Approximate values: calculated results with some random noise added.

With the approximate HSE functional, the metastable transition level above valence band (+5/+4) for the lithium-sulfur pair (Li_Zn–S_O) in ZnO (remark: Li_Zn–S_O(+5) can rearrange into a lower defect; Li_Zn–S_O(+5) may not be converged) works out to -0.02 eV.
Approximate r2SCAN+rVV10 | ZrS₃ monolayer contacted by Zn(101̄0) | unrelaxed work of separation | 0.22 J/m²
For reference, the approximate r²SCAN top of the highest hop in which the guest moves for migration of the Zn_Be–V_Be pair in BeO (P6₃mc, No. 186, wurtzite, q = -2) is about 0.93 eV.
Checked the approximate HSE metastable transition level above valence band (+4/+3) for the nitrogen-sodium pair (N_O–Na_Zn) in ZnO (remark: N_O–Na_Zn(+4) may not be converged) and got 0.78 eV.
The unrelaxed work of separation that approximate r²SCAN assigns to largely disordered RhTi on amorphous HfO2 (remark: a learned potential made the glass) is 3.31 J/m².
Evaluating the lowest energy found relative to the nearest pair (charge 0, 4.41 Å apart) for the nitrogen-silicon pair (N_O–Si_Ga) in monoclinic Ga₂O₃ with approximate r²SCAN gives 0.12 eV.
In approximate r²SCAN, the segregation energy at the deepest site associated with Pt alloyed with Mn (T = 700 K) is about 0.16 eV.
At the approximate r²SCAN level, the energy relative to the main interface site (in place of Ge, in the interior of Si0.75Ge0.25) for substitutional C on Ge or Si sites at the Si₀.₇₅Ge₀.₂₅/Si(001) interface (1.69×10¹⁴ cm⁻²) (remark: the alloy is an ordered stand-in) is about 0.10 eV.
The approximate r²SCAN metastable transition level above valence band (0/-1) for the oxygen-oxygen pair (O_P–O_P) in GaP (remark: the host may rearrange around O_P–O_P(0)) is 1.8 eV.
Within the approximate HSE approximation, the binding energy (positive if they attract) (between neutral defects) for the lanthanum-silicon pair (La_Hf–Si_Hf) in monoclinic HfO₂ takes the value about 1.1 eV.
For the electron barrier from the lower sheet into the upper for a ZrNCl/MoSi₂N₄ heterobilayer, the approximate r2SCAN+rVV10 with HSE06 band edges value is -1.00 eV.
Here the segregation energy from the bulk for sample 2 of the contact of amorphous Mo₀.₃₃Si₀.₆₇ on silicon with Si replaced by Sb at plane 4, site 1 (4 Si neighbours) is given by approximate r2SCAN (Ansatz, on VASP's structure) as -0.67 eV.
